Q: What does ML-r2SCAN meta-GGA give for monoclinic BiHO5S (Cm, monoclinic)?
A: The m$_{e}$* is 1.16 m_e.

Task: estimate the ML-r²SCAN+rVV10 result for K$_{3}$LaSb$_{2}$ (Ibam).
Answer: m$_{e}$* 0.85 m_e

Q: What does ML-r2SCAN meta-GGA give for Bi$_{2}$CaO$_{4}$ (Cm)?
A: The m$_{e}$* is 0.56 m_e.

Q: What does ML-r²SCAN+rVV10 give for AsBi$_{4}$O$_{16}$P$_{3}$ (R$\bar{3}$)?
A: The m$_{e}$* is 1.94 m_e.

Task: estimate the ML-r²SCAN+U result for Sr4Ni2GePO13 (P-1).
Answer: m$_{e}$* 6.4 m_e

Q: What does ML-r²SCAN+rVV10 give for BiLaS$_{4}$Tl$_{2}$ (P2/m)?
A: The m$_{e}$* is 0.253 m_e.

Task: estimate the ML-r2SCAN meta-GGA result for Bi$_{12}$MoO$_{28}$Ta$_{3}$ (P1).
Answer: m$_{e}$* 3.2 m_e

Q: What does ML-r²SCAN+rVV10 give for C$_{15}$H$_{7}$BCl$_{4}$F$_{2}$N$_{2}$ (C2/c)?
A: The m$_{e}$* is 4.8 m_e.

Task: estimate the ML-r²SCAN+rVV10 result for C$_{12}$H$_{16}$YO$_{2}$S$_{8}$ (P$\bar{1}$).
Answer: m$_{e}$* 5.4 m_e

Task: estimate the ML-r²SCAN+rVV10 result for Ca$_{2}$Cl$_{7}$Cs$_{3}$ (I4/mmm).
Answer: m$_{e}$* 0.49 m_e

Task: estimate the ML-r2SCAN meta-GGA result for AtKO$_{8}$S$_{2}$ (C2/m).
Answer: m$_{e}$* 1.93 m_e

Q: What does ML-r²SCAN+rVV10 give for Bi$_{2}$CdS$_{4}$ (C2/m)?
A: The m$_{e}$* is 0.33 m_e.

Q: What does ML-r2SCAN meta-GGA give for In$_{2}$NP$_{3}$Sr$_{2}$Zn (P$\bar{1}$)?
A: The m$_{e}$* is 0.233 m_e.

Q: What does ML-r2SCAN meta-GGA give for MnS$_{3}$Ti (R$\bar{3}$)?
A: The m$_{e}$* is 1.69 m_e.

Task: estimate the ML-r²SCAN+U result for I$_{6}$RbTl$_{2}$U (R3).
Answer: m$_{e}$* 3.2 m_e

Q: What does ML-r2SCAN meta-GGA give for Mg$_{2}$O$_{5}$Y$_{2}$ (P$\bar{3}$m1)?
A: The m$_{e}$* is 0.55 m_e.

Q: What does ML-r²SCAN+U give for MgTi2Mn3SnO12 (P21/c)?
A: The m$_{e}$* is 3.3 m_e.

Task: estimate the ML-r²SCAN+rVV10 result for C$_{16}$H$_{16}$N$_{2}$S$_{2}$ (P$\bar{1}$).
Answer: m$_{e}$* 4.0 m_e

Task: estimate the ML-r2SCAN meta-GGA result for AlO$_{5}$ScTi (C2/c).
Answer: m$_{e}$* 1.90 m_e

Task: estimate the ML-r²SCAN+rVV10 result for C$_{9}$H$_{19}$AlN$_{2}$ (Pmmn).
Answer: m$_{e}$* 2.48 m_e

Q: What does ML-r²SCAN+rVV10 give for KLuO$_{12}$Pb$_{5}$ (C2/m)?
A: The m$_{e}$* is 0.33 m_e.

Task: estimate the ML-r2SCAN meta-GGA result for Cl$_{4}$Li$_{2}$Mg (I422).
Answer: m$_{e}$* 0.44 m_e

Task: estimate the ML-r²SCAN+rVV10 result for Si7H4BrFO (P21/c).
Answer: m$_{e}$* 1.00 m_e

Q: What does ML-r²SCAN+rVV10 give for Cd$_{3}$P$_{3}$Pr (P6$_{3}$cm)?
A: The m$_{e}$* is 0.58 m_e.

Task: estimate the ML-r2SCAN meta-GGA result for Sr4SnN4 (C2/c).
Answer: m$_{e}$* 0.267 m_e

Q: What does ML-r²SCAN+rVV10 give for Lu$_{2}$SSe$_{2}$ (R3m)?
A: The m$_{e}$* is 0.57 m_e.

Q: What does ML-r²SCAN+rVV10 give for cobalt diperchlorate (R$\bar{3}$)?
A: The m$_{e}$* is 34 m_e.

Q: What does ML-r2SCAN meta-GGA give for FrAgH2 (Fd-3m)?
A: The m$_{e}$* is 0.46 m_e.

Task: estimate the ML-r2SCAN meta-GGA result for Ca3Zn2O5 (Pbam).
Answer: m$_{e}$* 0.38 m_e

Q: What does ML-r2SCAN meta-GGA give for Cl$_{7}$ILi$_{16}$O$_{4}$ (Pmn2$_{1}$)?
A: The m$_{e}$* is 0.52 m_e.

Task: estimate the ML-r²SCAN+rVV10 result for F$_{19}$Nb$_{5}$O$_{12}$S$_{3}$ (Pbcn).
Answer: m$_{e}$* 25.6 m_e

Task: estimate the ML-r2SCAN meta-GGA result for KNa3Cu2P2 (Pmc21).
Answer: m$_{e}$* 0.32 m_e